# ML estimates for possibly hypothetical materials

F8Ni2Si in C2/m by ML-r²SCAN+U => energy distance to the next-lowest conduction band with the same spin orientation 0.0 eV
BHKP2S9V in P-1 by ML-r²SCAN+U => ratio of bulk to shear moduli (K/G) 1.9
PdIrSi in R3m by ML-r2SCAN meta-GGA => volume-normalized absorption cross section of a small nanosphere in water (700–1350 nm) 5.8 μm²/μm³
O4SbTi in Pmn21, T/K = 300 by ML-r²SCAN+U => phononic thermal diffusivity 1.9 mm²/s
Ca2Ni4P3Pt in P-4m2 by ML-r2SCAN meta-GGA => plasmonic quality factor −ε_1/ε_2 at 633 nm 0.3
Cl6KRuTl2 in P-3m1 by ML-r²SCAN+rVV10 => electron effective mass in the ab plane 10 mₑ
Al4O15Sr6Y2 in C2, vanadium at the Y position by ML-r²SCAN with HSE06 band edges (remark: further charges may be stable) => charge-state transition level (0/1+) under the CBM 3.2 eV
Cl9H8HgRe3Sn3 in R-3m by ML-r²SCAN+rVV10 shifted to the HSE06 gap => Δn(λ → ∞) 0.08